Surrogate-model predictions

V (110) bonded to W2B (101)
functional: ML-estimated r²SCAN+rVV10
remark: this method has passed no lab check, and failed one on pairs that react
work of interfacial separation per unit area: 5.65 J m-2

P63/mmc NbSe2(0001) on C2/m NiPS3(001)
functional: ML-estimated r²SCAN+rVV10
remark: this method failed a lab check: work of separation
interface separation energy: 0.35 J m-2

film of hexagonal CuS (0001) on trigonal Ta2C (01-11)
functional: ML-estimated r²SCAN+rVV10
interface separation energy: 3.07 J m-2

film of trigonal CaZn2P2 (10-11) on tetragonal BaTe3 (001)
functional: ML-estimated r²SCAN+rVV10
interface separation energy: 0.34 J m-2

film of cubic Mo3Ga (100) on tetragonal YSi2 (001)
functional: ML-estimated r²SCAN+rVV10
interface separation energy: 3.64 J m-2

R-3m NaInS2(10-14) on P4mm PbTiO3(100)
functional: ML-estimated r²SCAN+rVV10
interface separation energy: 1.24 J m-2

film of hexagonal Be (0001) on cubic Mg2Ge (111)
functional: ML-estimated r²SCAN+rVV10
remark: this method failed a lab check: work of separation
interface separation energy: 1.14 J m-2

film of cubic ErAs (100) on tetragonal CdAs2 (100)
functional: ML-estimated r²SCAN+rVV10
remark: this method failed a lab check: work of separation
interface separation energy: 0.79 J m-2

film of cubic LuRh2 (111) on cubic Cu3Au (111)
functional: ML-estimated r²SCAN+rVV10
interface separation energy: 3.57 J m-2

P63/mmc Zn(0001) on F-43m TiPtGe(110)
functional: ML-estimated r²SCAN+rVV10
remark: this method failed a lab check: work of separation
interface separation energy: 2.28 J m-2

film of cubic LaH2 (111) on tetragonal HfO2 (100)
functional: ML-estimated r²SCAN+rVV10
remark: this method failed a lab check: work of separation
interface separation energy: 1.64 J m-2

Fm-3m YH2(111) on P-3m1 SrMg2Sb2(0001)
functional: ML-estimated r²SCAN+rVV10
remark: this method failed a lab check: work of separation
interface separation energy: 0.85 J m-2

Pbcn Mo2C(111) on P-3m1 TiSe2(0001)
functional: ML-estimated r²SCAN+rVV10
interface separation energy: 1.99 J m-2

Pnnm CaBr2(010) on P63/mmc InGaO3(0001)
functional: ML-estimated r²SCAN+rVV10
interface separation energy: 0.63 J m-2

film of hexagonal V2GaC (0001) on tetragonal FePt (001)
functional: ML-estimated r²SCAN+rVV10
interface separation energy: 5.58 J m-2

film of cubic Si (100) on tetragonal FeGa3 (001)
functional: ML-estimated r²SCAN+rVV10
interface separation energy: 2.21 J m-2

film of tetragonal Pt2Si (101) on tetragonal SrWO4 (112)
functional: ML-estimated r²SCAN+rVV10
remark: this method failed a lab check: work of separation
interface separation energy: 0.67 J m-2

film of tetragonal Ta2Si (101) on hexagonal Ta2AlC (0001)
functional: ML-estimated r²SCAN+rVV10
interface separation energy: 4.8 J m-2

film of tetragonal TiAlN2 (001) [rock salt (100)] on cubic Mo3Ge (100)
functional: ML-estimated r²SCAN+rVV10
interface separation energy: 2.91 J m-2

film of orthorhombic Ir2Si (100) on monoclinic NbTe2 (20-1)
functional: ML-estimated r²SCAN+rVV10
interface separation energy: 1.78 J m-2

R-3m PtCoO2(01-12) on P3121 BeF2(10-10)
functional: ML-estimated r²SCAN+rVV10
remark: this method failed a lab check: work of separation
interface separation energy: 0.87 J m-2

film of cubic Na (100) on hexagonal NbGe2 (0001)
functional: ML-estimated r²SCAN+rVV10
interface separation energy: 1.03 J m-2

Pbam Y4C5(100) on Pm-3m VIr3(100)
functional: ML-estimated r²SCAN+rVV10
interface separation energy: 2.88 J m-2

film of tetragonal Nb4N5 (100) on orthorhombic ScGe (111)
functional: ML-estimated r²SCAN+rVV10
interface separation energy: 1.94 J m-2

film of orthorhombic Cs2Se3 (010) on monoclinic NdB3O6 (10-1)
functional: ML-estimated r²SCAN+rVV10
interface separation energy: 0.55 J m-2

film of cubic Au (111) on orthorhombic SrSn (001)
functional: ML-estimated r²SCAN+rVV10
interface separation energy: 1.81 J m-2

R-3m B13C2(01-12) on P63/mmc Co(0001)
functional: ML-estimated r²SCAN+rVV10
interface separation energy: 4.19 J m-2

Pm-3n Nb3Te(110) on Pna21 CdP2(100)
functional: ML-estimated r²SCAN+rVV10
remark: this method failed a lab check: work of separation
interface separation energy: 2.97 J m-2

film of orthorhombic BaPd (111) on cubic ScAs (100)
functional: ML-estimated r²SCAN+rVV10
interface separation energy: 1.08 J m-2

P3121 GaPO4(0001) on R-3 NiTiO3(0001)
functional: ML-estimated r²SCAN+rVV10
interface separation energy: 2.46 J m-2

film of tetragonal Sn (100) on cubic Ti3AlC (110)
functional: ML-estimated r²SCAN+rVV10
interface separation energy: 3.33 J m-2

film of monoclinic Pd7Se2 (10-1) on hexagonal Hf (0001)
functional: ML-estimated r²SCAN+rVV10
interface separation energy: 4.54 J m-2